At the ML-r2SCAN+rVV10 level, the KAuI4 homobilayer (remark: this method failed a lab check) shows an interlayer separation energy of 0.239 J/m^2.
According to ML-r2SCAN+rVV10, the TaRuSe4 homobilayer (remark: this method failed a lab check) has an interlayer separation energy of 0.360 J/m^2.
According to ML-r2SCAN+rVV10, the AsI3 homobilayer (remark: this method failed a lab check) has an interlayer separation energy of 0.209 J/m^2.
According to ML-r2SCAN+rVV10, the HfZrS6 homobilayer (remark: this method failed a lab check) has an interlayer separation energy of 0.325 J/m^2.
According to ML-r2SCAN+rVV10, the CdAl2S4 homobilayer (remark: this method failed a lab check) has an interlayer separation energy of 0.307 J/m^2.
At the ML-r2SCAN+rVV10 level, the Zr5As2Te4 homobilayer (remark: this method failed a lab check) shows an interlayer separation energy of 0.382 J/m^2.
At the ML-r2SCAN+rVV10 level, the Ti2TeS2 homobilayer (remark: this method failed a lab check) shows an interlayer separation energy of 0.342 J/m^2.
At the ML-r2SCAN+rVV10 level, the BiLuTe3 homobilayer (remark: this method failed a lab check) shows an interlayer separation energy of 0.285 J/m^2.
At the ML-r2SCAN+rVV10 level, bilayer Nb2RbSe4 (remark: this method failed a lab check) shows an interlayer separation energy of 0.357 J/m^2.
According to ML-r2SCAN+rVV10, bilayer Hf2PTe2 (remark: this method failed a lab check) has an interlayer separation energy of 0.355 J/m^2.
At the ML-r2SCAN+rVV10 level, the CuC3NH4I homobilayer (remark: this method failed a lab check) shows an interlayer separation energy of 0.224 J/m^2.
At the ML-r2SCAN+rVV10 level, the FeI2 homobilayer (remark: this method failed a lab check) shows an interlayer separation energy of 0.216 J/m^2.